At the ML-r2SCAN level, a neutral vacant Ir site in BaScIrIn$_{3}$ (Pmma) (Ir-rich chemical potentials) shows a formation energy of 1.53 eV.
According to ML-r²SCAN+rVV10, Ca$_{2}$Mn$_{2}$Be$_{2}$P$_{2}$Te$_{3}$ (I$\bar{4}$m2) has a shear modulus of 29.7 GPa.
According to ML-r²SCAN+rVV10 with HSE06 band edges, the BaO-ended BaZrO$_{3}$ (001)/RuAl (110) interface has a Schottky barrier Φ$_{n}$ of 1.66 eV.
According to ML-r²SCAN+rVV10, a-Ga$_{53}$Ge$_{5}$Se$_{42}$ (remark: a learned potential made the glass) has a formation energy of -0.42 eV atom⁻¹.
According to ML-r2SCAN, K$_{2}$MgHfS$_{4}$(100) (I$\bar{4}$2m) has an E$_{surf}$ of 0.34 J m-2.
At the ML-HSE06 with spin–orbit coupling level, the GaSb$_{0.6875}$As$_{0.3125}$/CdSe interface on InAs(110) (remark: this method failed a lab check) shows a valence band lineup (GaAs$_{0.3125}$Sb$_{0.6875}$ measured from CdSe) of 1.37 eV.
According to ML-r2SCAN, crystalline Hf3TiC4 on amorphous ZrO2 with 4.5 O/nm² between them (remark: a learned potential made the glass) has a rigid work of separation of 4.32 J m-2.
According to ML-r2SCAN, Al$_{3}$Ir$_{2}$Sn$_{3}$ (P$\bar{6}$2m) has a K$_{0}$ of 120 GPa.
According to an ML model of the study of a defect (r²SCAN, against HSE06's band edges), the P interstitial in ZrSnO$_{4}$ (Cmmm) (remark: further charges may be stable) has a defect formation energy (DFE) with E$_{F}$ at the center of the band gap, under defect-favoring growth conditions of 0.95 eV.
At the ML-r²SCAN+U, with HSE06's ε∞ level, CuNiO$_{2}$ (Pmmn) shows an ε$_{s}$ of 11.9.
According to ML-r²SCAN+rVV10 with HSE06 band edges, the WO$_{3}$ (010)/Cd (0001) interface has a Schottky barrier Φ$_{n}$ of 0.10 eV.
According to ML-r²SCAN+U and HSE06, SrLa$_{2}$Fe$_{2}$O$_{7}$ (P2/m) has an electronic contribution to the dielectric constant of 4.79.
According to ML-HSE06, P2S3 (P21/c) has an electronic contribution to the dielectric constant of 5.67.
At the ML-r²SCAN+rVV10 level, I4/mmm Ca2ZnN2(001) on Pna21 MgGeN2(100) (remark: this method failed a lab check) shows a work of separation of 1.69 J m-2.
According to ML-r2SCAN, Tb$_{6}$Hf$_{3}$Cu$_{6}$Si$_{2}$O$_{23}$ (P2$_{1}$/c) (for T = 300 K) has a lattice thermal conductivity κ$_{l}$ in the absence of isotopic disorder of 1.40 W m⁻¹ K⁻¹.
At the ML-r2SCAN level, the (301) surface of Hf21Ge3P6AuN (P42/mnm) shows an E$_{surf}$ of 2.05 J m-2.